Properties predicted by machine learning for possibly hypothetical materials

Ag2BiPd2Au in Amm2, (013) surface by ML-r2SCAN => workfunction 4.48 eV
GaSb/In0.1875Al0.3125Ga0.5As0.125Sb0.875 heterostructure, (001) orientation, at the in-plane lattice constant of GaSb by ML-HSE06 + SOC (remark: this method failed a lab check) => valence band offset Ev(GaSb) − Ev(In0.1875Al0.3125Ga0.5As0.125Sb0.875) 0.16 eV
BaNbGa4O in P4/nmm, (102) surface by ML-r2SCAN => surface energy 0.68 J m-2
trigonal MnCaSbO6 in P-31c by ML-r2SCAN+U => predicted band-gap energy 0.00 eV
orthorhombic InMg2CuS4 in Pmn21, copper-on-indium antisite, in the growth that favours it most by ML-r2SCAN with HSE06 band edges (remark: further charges may be stable) => formation energy ΔEf with the Fermi level at the center of the bandgap 0.77 eV
tetragonal Pd3Ni3Mo in P4/mmm by ML-r2SCAN => predicted band-gap energy 0.00 eV
Al alloyed with Ca (T = 400 K) by ML-r2SCAN => free energy of grain boundary segregation -1.14 eV
(150)-oriented orthorhombic Cu2KS3 surface in Cmcm by ML-r2SCAN => surface energy 0.25 J m-2
amorphous In2O3-HfO2-Ga2O3 (molar ratio 58.8:31.9:9.2) by ML-r2SCAN+rVV10 (remark: a learned potential made the glass) => modulus of elasticity in tension 114 GPa
(010)-oriented orthorhombic Ge4Ga2As surface in Pbam by ML-r2SCAN+rVV10 => workfunction 4.76 eV
cubic Zn3Zr3C in Fd-3m, Zn and Zr on each other's sites, charge: 0 by ML-r2SCAN => defect formation energy E_form of a closely spaced antisite pair 3.27 eV
In0.3125Ga0.6875As0.25P0.75/Al0.5625Ga0.4375As0.8125P0.1875 heterostructure, (001) orientation, at the in-plane lattice constant of GaAs by ML-HSE06 + SOC (remark: this method failed a lab check) => valence band offset Ev(In0.3125Ga0.6875As0.25P0.75) − Ev(Al0.5625Ga0.4375As0.8125P0.1875) 0.07 eV